non-crystalline Ge–Te–Se (9 at.% Ge, 9 at.% Te and 82 at.% Se) by ML-DFT (r2SCAN) (remark: a learned potential made the glass) → static relative permittivity ε_r 10.1
monoclinic Ra3Ho2Zn2PtO10 (C2/m) by ML-DFT (r2SCAN) (remark: 4f levels left out) → predicted band gap E_g 2.69 eV
MgS/GaAs0.4375P0.5625 heterostructure on In0.0625Al0.8125Ga0.125As0.9375Sb0.0625(001) by ML-HSE06+SOC (remark: this method failed a lab check) → E_v(MgS) - E_v(GaAs0.4375P0.5625) -2.28 eV
orthorhombic ScZr3N5 (Cmcm), native nitrogen interstitial (N_i), in the growth that favours it most by ML-r²SCAN with HSE06 band edges (remark: further charges may be stable) → formation energy with the Fermi level at midgap 3.48 eV
Lu2Cd3Bi4Pd3O18 (P21/c), at 300 K by ML-r²SCAN+U → phonon thermal conductivity of the isotopically pure crystal 2.07 W m⁻¹ K⁻¹
PAsS3 (Pnma), (102) surface, from the bulk band edges by ML-r²SCAN+rVV10 → valence band maximum below the vacuum level 5.71 eV
AgCu2PdF8 (P2/m) by ML-hybrid DFT (HSE06) → predicted band gap E_g 0.81 eV
amorphous W59Al41 oxide by ML-r²SCAN with HSE06's shift (remark: a learned potential made the glass; this method failed a lab check) → predicted Tauc optical gap 4.28 eV
hexagonal zinc (Zn) (P6/mmm), Sn in dilute solid solution by ML-DFT (r2SCAN) → heat of solution ΔH_sol from the pure element 0.74 eV
hexagonal hafnium (Hf) (P63/mmc), Er in dilute solid solution by ML-DFT (r2SCAN) → heat of solution ΔH_sol from the pure element 0.47 eV
Ga impurity in Al at T = 400 K by ML-DFT (r2SCAN) → grain boundary segregation free energy -0.24 eV
Ba3Cu2Ge4 (C2/m), Cu migration by the vacancy mechanism, path: the easiest by ML-r²SCAN on a learned potential's paths → migration energy 1.26 eV
triclinic C10H6N2O4 (P-1), nitrogen vacancy (V_N) by ML-r²SCAN+rVV10 with HSE06 band edges (remark: further charges may be stable) → (0/-1) CTL above the VBM 2.40 eV
triclinic MgZrGeO5 (P1), (Ge_Zr + Zr_Ge) defect complex, charge: 0 by ML-DFT (r2SCAN) → site-exchange energy for two neighboring atoms 1.02 eV
CaLuCsN3 (Cmcm) by ML-hybrid DFT (HSE06) → predicted band gap E_g 0.06 eV
tetragonal Na2GeN2(0 0 1) (P42/mbc) by ML-DFT (r2SCAN) → valence band maximum below the vacuum level 2.64 eV